In place of calculations or measurements, all entries below give a machine-learned model's estimate of what the named method would yield. Some random noise has been added.

Turning to a single Sb atom replacing O directly beside the Mo-on-Ti substitution in rutile TiO2, the estimated HSE06 pair stabilization energy (energy saved by combining two neutral defects into a neutral complex) amounts to -0.3 eV.
Q: What is the estimated HSE06 neutral binding energy (referenced to the two isolated neutral defects, positive if pairing is favoured) for interstitial S as a nearest neighbour of an interstitial Sc atom in bixbyite Sc2O3? A: about 4.45 eV.
The estimated HSE06 value of the pair stabilization energy (energy saved by combining two neutral defects into a neutral complex) for a single O adatom and F occupying one S site in adjacent positions in the monolayer WS2 lattice is 1.7 eV.
If you need the neutral-pair binding energy for N on the C sublattice and a substitutional Cl atom on neighbouring sites in C, estimated HSE06 gives 5.6 eV.
